Values estimated by a neural network for materials that may not exist

With ML-r²SCAN, we obtain for SrCa₂CuTe₃Mo₂ (Cmcm, #63) an average phonon frequency of 134 1/cm.
Calculations on YCu₄Sc₈Zn (I4/mmm, #139) with ML-r²SCAN yield a bandwidth of hyperbolic dispersion of 0.000 eV.
With ML-r2SCAN + SOC, we obtain for Ag2CdF8 (P-3m1) an energy separation of the spin-split valence bands of 0.00 meV.
With ML-r2SCAN+rVV10, we obtain for Ba₃PtSn₃ (C2/m, #12) a lowest Drude plasma frequency of 1.17 eV.
Calculations on K₃Cu₃Ru₂O₈ (P1̄, #2) with ML-r2SCAN+U yield a m*_DOS,h of 6.7 m0.
With ML-r²SCAN, we obtain for BaCaPtBi (Amm2, #38) an imaginary part of the dielectric constant due to interband transitions at 1 eV of 6.6.
Calculations on MnGeAs2 (I-42d) with ML-r2SCAN+rVV10 yield a constant-volume specific heat capacity at 298 K of 0.337 J/g·K.
With ML-r2SCAN+U, we obtain for La₂YbScO₆ (P1̄, #2) a 13 component of the elastic stiffness tensor in Voigt notation of 115 GPa.
Calculations on Rb₆Li₃V₃In₆SnTe₂₂ (C2/c, #15) with ML-r²SCAN yield a r2SCAN gap without SOC of 0.70 eV.
Calculations on Sr₃Mg₄Ga₂Ag₃Au₃ (I4̄m2, #119) with ML-r²SCAN yield a lightness (L*) of 87.6.
With ML-r²SCAN, we obtain for ZrNi₁₄Si (P4/mmm, #123) a DOS(E_F) of 1.13 per eV per atom.
With ML-r2SCAN+rVV10, we obtain for C₁₀H₁₂MgN₄O₆ (P1̄, #2) an estimated E_g^dir of 3.55 eV.